Estimated by a model fitted to DFT

ML-predicted HSE06 run on polar orthorhombic HfO2, K on the Hf site next to substitutional Lu on the Hf sublattice (remark: shallow levels aren't counted) finished: CBM-referenced depth of ε(+1/0) = 5.42 eV
ML-predicted r2SCAN run on monoclinic ZrO2, I_O–V_O pair with charge +3 finished: migration energy = 2.47 eV
estimated HSE06 run on diamond cubic Si, substitutional P on the Si sublattice next to an extra, interstitial Si atom (remark: shallow levels aren't counted) finished: ε(+3/+1) − E_V = 0.03 eV
ML-estimated r2SCAN run on GaAs in F-43m, I migration by the interstitial mechanism, zinc-blende, charge +1 finished: long-range migration barrier = 1.18 eV
ML-predicted HSE06 run on 4H-SiC, Te on C's site next to interstitial O finished: fixed-charge binding energy (q = 0) = 2.1 eV
surrogate HSE06 run on wurtzite AlN in P63mc, single In atom replacing Al with the C_Al substitutional defect as its nearest neighbour finished: complex binding energy for total charge +2 = 0.29 eV
ML-estimated HSE06 run on wurtzite GaN, Ti occupying one Ga site immediately neighbouring a single Li atom replacing Ga finished: binding energy with the Fermi level at the valence band's top = 0.31 eV
ML-estimated HSE06 run on beta-Ga2O3, Cl at a site normally held by O directly beside a single Te atom replacing O (remark: shallow levels aren't counted) finished: transition level below conduction band (+5/+3) = 3.56 eV